Surrogate-model predictions

When YGe(001)/TaRu(110) is calculated with ML-estimated r2SCAN+rVV10, the separation work is 2.86 J/m². We ran ML-estimated r2SCAN+rVV10 on Pnma SrCO3(001) on P63/mmc WSe2(0001) and found that its separation work is 0.33 J/m². When P21/c TaON(11-1) on Fm-3m RbCl(100) is calculated with ML-estimated r2SCAN+rVV10, the separation work is 0.47 J/m². We ran ML-estimated r2SCAN+rVV10 on Nb2B3(111)/MgPd(111) and found that its separation work is 2.89 J/m². We ran ML-estimated r2SCAN+rVV10 on MoB2(10-11)/hexagonal MoTe2(0001) (remark: this method failed a lab check: work of separation) and found that its separation work is 1.38 J/m². We ran ML-estimated r2SCAN+rVV10 on SrMg(110)/Cr2AlC(10-10) and found that its separation work is 1.52 J/m². When FeSn(10-10)/PtIn2(111) is calculated with ML-estimated r2SCAN+rVV10, the separation work is 1.44 J/m². We ran ML-estimated r2SCAN+rVV10 on Fm-3m Cu(111) on I-42d CuAlSe2(110) (remark: this method failed a lab check: work of separation) and found that its separation work is 1.35 J/m². When TaN(11-20) [P-6m2]/LaSe(100) is calculated with ML-estimated r2SCAN+rVV10, the separation work is 2.11 J/m². We ran ML-estimated r2SCAN+rVV10 on AuSn(0001)/MnIr(112) and found that its separation work is 3.01 J/m². We ran ML-estimated r2SCAN+rVV10 on V(110)/BiF3(101) (remark: this method failed a lab check: work of separation) and found that its separation work is 3.28 J/m². When In(101)/ScRh3(100) is calculated with ML-estimated r2SCAN+rVV10, the separation work is 3.55 J/m². We ran ML-estimated r2SCAN+rVV10 on V3Sb(111)/GaS(0001) (remark: this method failed a lab check: work of separation) and found that its separation work is 1.08 J/m². We ran ML-estimated r2SCAN+rVV10 on YH2(111)/HfS2(0001) (remark: this method failed a lab check: work of separation) and found that its separation work is 1.54 J/m². We ran ML-estimated r2SCAN+rVV10 on Zr(10-10)/TiAl3(112) and found that its separation work is 3.32 J/m². When GdScO3(100)/BaSiO3(001) is calculated with ML-estimated r2SCAN+rVV10, the separation work is 1.18 J/m².